# Values estimated by a neural network for real and hypothetical materials

* BaNdGaO₄ (No. 19): ML-DFT (r2SCAN) effective hole mass 4 m0
* PbAl4O7 (C2/c): ML-DFT (r2SCAN) effective hole mass 2.0 m0
* CaBe₈N₆ (No. 82): ML-DFT (r2SCAN) effective hole mass 1.3 m0
* In₃Ag₆As₂PS₁₂ (No. 81): ML-DFT (r2SCAN) effective hole mass 1.2 m0
* SrMg3SiN4 (I41/a): ML-DFT (r2SCAN) effective hole mass 3.1 m0
* Sr₄BiSbO (No. 107): ML-r2SCAN+rVV10 effective hole mass 0.4 m0
* BeSe (No. 186): ML-r2SCAN+rVV10 effective hole mass 0.7 m0
* Ra2SrCaPtO6 (P21/c): ML-DFT (r2SCAN) effective hole mass 3.2 m0
* ScGa₂Br₅ (No. 157): ML-r2SCAN+rVV10 effective hole mass 1.0 m0
* VON (No. 145): ML-DFT (r2SCAN) effective hole mass 3 m0
* CoBi₂S₄ (No. 12): ML-r2SCAN+rVV10 effective hole mass 1.1 m0
* CsK₂Li₄AgBr₈ (No. 61): ML-r2SCAN+rVV10 effective hole mass 4 m0
* Fr3Sc3ZrSe8 (R-3m): ML-r2SCAN+rVV10 effective hole mass 0.6 m0
* CoO(OH) (No. 18): ML-r2SCAN+U effective hole mass 4 m0
* Sn₁₄H₁₃AgFN₅O₄ (No. 11): ML-r2SCAN+rVV10 effective hole mass 1.4 m0
* Li₂Ba₂TeO₆ (No. 166): ML-DFT (r2SCAN) effective hole mass 2.2 m0
* Cu₂HgSiBi₂Se₂ (No. 5): ML-r2SCAN+rVV10 effective hole mass 0.5 m0
* Sr₁₁Ta₆S₂₆ (No. 1): ML-r2SCAN+rVV10 effective hole mass 3 m0
* K₂PtI₂Br₄ (No. 96): ML-r2SCAN+rVV10 effective hole mass 1.7 m0
* K₃IBr₂ (No. 9): ML-r2SCAN+rVV10 effective hole mass 4 m0
* C₁₅H₁₀O₆Mg (No. 13): ML-r2SCAN+rVV10 effective hole mass 6 m0
* Dy₃NiGaSe₇ (No. 173): ML-DFT (r2SCAN) effective hole mass 1.7 m0
* Na4MgP2 (R-3m): ML-DFT (r2SCAN) effective hole mass 1.6 m0
* Gd₄BeZn₄O₁₀ (No. 14): ML-r2SCAN, averaged at 300 K, over all directions average effective mass of holes 1.8 m0
* La₃U₃P₃N₁₄ (No. 2): ML-DFT (r2SCAN) effective hole mass 4 m0
* BaSO₃ (No. 62): ML-DFT (r2SCAN) effective hole mass 4 m0
* UMn2Zn2AuF16 (Pm-3m): ML-r2SCAN+U effective hole mass 3.1 m0
* GdIn31O48 (P1): ML-DFT (r2SCAN) effective hole mass 7 m0
* BaFeTeO₆ (No. 149): ML-r2SCAN+U effective hole mass 4 m0
* La₂GdF₉ (No. 60): ML-r2SCAN+rVV10 effective hole mass 8 m0
* BaCaO₂ (No. 62): ML-DFT (r2SCAN) effective hole mass 2.3 m0
* CdGa2Te2Se2 (C2): ML-r2SCAN+rVV10 effective hole mass 0.5 m0